| Crystal | Space group | Case | Method | Remark | Result |
|---|---|---|---|---|---|
| TiSi on 6H-SiC(0001) | - | - | ML-r2SCAN with HSE06 band edges | this method failed a lab check | electron Schottky barrier 0.9 eV |
| LaCa4Pd2 | P42/mnm | neutral Pd vacancy, Pd-rich | ML-DFT (r2SCAN) | - | defect formation enthalpy ΔH$_{f}$ 2.0 eV |
| film of tetragonal LiOH (001) on B1 HoN (100) | - | - | ML-r2SCAN+rVV10 with HSE06 band edges | 4f levels left out | valence band offset of LiOH with respect to HoN -3.8 eV |
| amorphous La$_{31.5}$Sr$_{6}$Sc$_{5.6}$O$_{47.2}$N$_{9.7}$ | - | - | ML-r2SCAN with HSE06's shift | a learned potential made the glass; this method failed a lab check | predicted E$_{g}$ (Tauc) 3.1 eV |
| Sr$_{2}$TeF$_{2}$ | No. 139 | - | ML-hybrid DFT (HSE06) | - | formation energy per atom -3.2 eV/atom |
| ordered In$_{0.875}$Ga$_{0.125}$P | No. 216 | nickel atom occupying an indium lattice site, at the chemical potential limit most favorable to the defect | ML-r2SCAN+rVV10 with HSE06 band edges | further charges may be stable | defect formation energy with E$_{F}$ halfway between the VBM and CBM 1.8 eV |
| Sr$_{2}$P$_{2}$O$_{7}$ | No. 12 | - | ML-TASK | - | predicted energy gap 7.2 eV |
| BaAgZn$_{3}$ | No. 42 | - | ML-DFT (r2SCAN) | - | formation energy per atom -0.2 eV/atom |
| ScSbSe3 | R3m | Ga on Sb's site | ML-r2SCAN+rVV10 with HSE06 band edges | further charges may be stable | transition level ε(-/0) measured from the VBM 0.9 eV |
| monoclinic Lu$_{2}$WO$_{6}$ (001) on top of cubic SrO (100) | - | - | ML-r2SCAN+rVV10 | this method failed a lab check | work per unit area to separate the interface into two free surfaces 1.5 J/m2 |
| C$_{26}$H$_{30}$O$_{10}$ | No. 2 | - | ML-DFT (r2SCAN) | - | shear modulus 6 GPa |
| MnZn$_{5}$ | No. 8 | - | ML-DFT (r2SCAN) | - | formation energy per atom 0.0 eV/atom |